1. YIr2 on diamond(110): ML-r2SCAN with HSE06 band edges (remark: this method failed a lab check) n-SBH 4.12 eV
2. PdRuHf2Sb2(112) surface (space group No. 122), from the bulk band edges: ML-HSE06 hybrid DFT ionisation energy 4.34 eV
3. P-4m2 AlInAs2 (100) [zincblende (110)] on I-42d silver indium selenide (110): ML-r2SCAN+rVV10 with HSE06 band edges valence band offset ΔE_v (positive if lower in AgInSe2) 0.44 eV
4. Cr4Te7S (space group No. 156), Va_Te migration, path: the easiest: ML-r2SCAN on a learned potential's paths migration barrier 0.91 eV
5. RuTi gate on amorphous hafnium silicate, with 2 O/nm² at the interface: ML-r2SCAN meta-GGA (remark: a learned potential made the glass) unrelaxed W_sep 2.40 J/m^2
6. RaSi7P10 (space group No. 2): ML-r2SCAN meta-GGA electronic dielectric permittivity ε_el (r2SCAN meta-GGA) 9.9
7. AlIn3Zn4P4Te4 (space group No. 160), Va_In^× center, μ_In at the In-rich limit: ML-r2SCAN meta-GGA formation enthalpy 3.19 eV
8. glassy Al0.59B0.21Ta0.2O1.174N0.351: ML-r2SCAN meta-GGA (remark: a learned potential made the glass) static dielectric constant ε_0 10.2
9. Eu4P2O (space group Pmmm): ML-r2SCAN+rVV10 G-modulus 33.6 GPa
10. TaV gate on amorphous hafnium oxide: ML-r2SCAN meta-GGA (remark: a learned potential made the glass; this method failed a lab check) metal gate effective work function 3.76 eV
11. AcLa10Ce2Si3N16 (space group P2/m), (100) surface: ML-DFT-LDA electron work function 2.56 eV
12. Pnma Cr3C (010)/I-42d copper gallium diselenide (110) Schottky contact: ML-r2SCAN+rVV10 with HSE06 band edges (remark: this method failed a lab check) n-SBH 0.28 eV
13. sodium antimonate/Ba0.5Sr0.5TiO3 heterojunction, (001) orientation, at the in-plane lattice constant of LaGa0.5Sc0.5O3: an ML model of a dielectric-dependent hybrid+SOC (remark: this method failed a lab check) valence band offset ΔE_v (positive if lower in Ba0.5Sr0.5TiO3) -0.98 eV
14. glassy 74.5SiO2·19.1MgO·6.4P2O5: ML-r2SCAN+rVV10 (remark: a learned potential made the glass) mass density 2.37 g/cc
15. P63/mmc titanium (0001)/R-3 MgPSe3 (0001) Schottky contact: ML-r2SCAN+rVV10 with HSE06 band edges (remark: this method failed a lab check) n-SBH 1.73 eV
16. ScInBa2O5 (space group No. 74): ML-r2SCAN meta-GGA low-frequency dielectric constant 20.8
17. In0.1875Al0.4375Ga0.375N/Al0.5Ga0.5N on GaN(0001): ML-HSE06+SOC (remark: this method failed a lab check) valence band offset ΔE_v (positive if lower in Al0.5Ga0.5N) 0.24 eV
18. monolayer MoS2 on Sb(0001): ML-r2SCAN+rVV10 unrelaxed work of adhesion 0.26 J/m^2
19. H2SbAs (space group No. 115), C_Sb center, Δμ at the growth limit of lowest defect ΔH_f: ML-r2SCAN+rVV10 with HSE06 band edges (remark: further charges may be stable) defect formation energy at mid-gap 2.69 eV
20. Al2MgSiO6 (space group No. 166), absolute temperature 300 K: ML-r2SCAN meta-GGA lattice thermal conductivity without isotope scattering 20.5 W/(m·K)
21. film of Fm-3m titanium nitride (100) on Ibam Ba2ZnBi2 (010): ML-r2SCAN+rVV10 (remark: this method failed a lab check) work of interfacial separation 0.61 J/m^2
22. erbium dihydride contact on gallium phosphide (110): ML-r2SCAN meta-GGA γ_int 0.08 J/m^2
23. InAs0.25P0.75/In0.3125Al0.25Ga0.4375As heterojunction, (001) orientation, at the in-plane lattice constant of GaAs: ML-HSE06+SOC (remark: this method failed a lab check) valence band offset ΔE_v (positive if lower in In0.3125Al0.25Ga0.4375As) -0.10 eV
24. glassy Al0.41Ga0.41La0.1Sc0.08O1.369N0.087: ML-r2SCAN meta-GGA (remark: a learned potential made the glass) energy of formation -2.77 eV atom⁻¹